Estimated by a model fitted to DFT

* zinc-blende ZnS, complex of substitutional Ga on the Zn sublattice and an extra, interstitial Li atom: ML-predicted HSE06 binding energy at E_F = the valence band's top -0.38 eV
* bixbyite Y2O3, one In atom in place of a host Y atom next to the Sc-on-Y substitution: ML-predicted HSE06 (remark: shallow levels aren't counted) -1/-2 thermodynamic level (from VBM) 5.25 eV